Machine-learning estimates, not calculations

When In hopping via vacancies in ZrO2 (space group P42/nmc) (tetragonal, on Zr's site, paired with a vacancy of Zr, charge -5) is calculated with estimated r2SCAN, the hopping barrier for long-range diffusion is 2.71 eV.
When the Sn_C-V_C complex in 4H-SiC is calculated with ML-estimated HSE06, the complex binding energy, Sn_C(0) + v_C(0) → Sn_C–v_C(0) is 2.41 eV.
We ran ML-predicted HSE06 on C occupying one P site with Ga substituting for P as its nearest neighbour in zinc-blende InP (space group F-43m) and found that its Fermi-level-dependent binding energy at the valence band's top is 1.45 eV.
We ran ML-HSE06 on Se at a site normally held by O in the first coordination shell of an extra F atom between lattice sites in α-Al2O3 (space group R-3c) (remark: shallow levels aren't counted) and found that its +1/0 level, VBM-referenced is 2.6 eV.
When the interstitial N atom [+1] in rhombohedral YOF is calculated with surrogate r2SCAN, the diffusion barrier is 1.38 eV.
We ran ML-HSE06 on Mo_i with charge +1 in GaSb (space group F-43m) (zinc-blende) and found that its migration barrier is 0.93 eV.
When the Ca_Si-Zr_Si complex in quartz (SiO2) (space group P3221) is calculated with ML-estimated HSE06 (remark: shallow levels aren't counted), the ε(+1/0) − E_V is 0.65 eV.
When mobile interstitial Br carrying total charge +1 in YF3 (orthorhombic) is calculated with ML-estimated r2SCAN, the activation energy for migration is 0.92 eV.
When a nearest-neighbor pair of K at a Ge site and Be in place of one Si atom in zinc-blende SiGe (space group F-43m) (an ordered alloy) is calculated with estimated HSE06, the reaction energy gain for Be_Si(-2) + K_Ge(+1) + h⁺ → Be_Si–K_Ge(0) is 1.72 eV.
When a single As atom replacing La and a single C atom replacing La side by side in hexagonal La2O3 (space group P-3m1) is calculated with ML-estimated HSE06 (remark: shallow levels aren't counted), the distance of the +4/+3 level below the conduction band is 4.87 eV.
When a complex of an interstitial Li atom and the Fe_i defect at nearest-neighbour separation in diamond-cubic Ge is calculated with ML-HSE06, the binding energy (positive if they attract) (Fermi level at the conduction band's bottom) is 0.19 eV.
We ran ML-HSE06 on As hopping via vacancies in MgO (space group Fm-3m) (rock-salt, on O's site, paired with a vacancy of O, charge +1) and found that its migration barrier is 3.33 eV.